Surrogate-model predictions

Crystal, Symmetry, Case, Theory, Result
zinc-blende GaP, F-43m, "Ti on Ga's site next to interstitial vanadium (V, which isn't a vacancy)", surrogate HSE06, "complex binding energy (Ti_Ga[-1] + vanadium_i[0] -> (Ti_Ga-vanadium_i)[-1], isolated defects minus complex) 0.74 eV"
θ-Al2O3, C2/m, (P_Al–H_i) defect complex, surrogate HSE06, "complex binding energy (neutral pair from neutral constituents, isolated defects minus complex) 2.63 eV"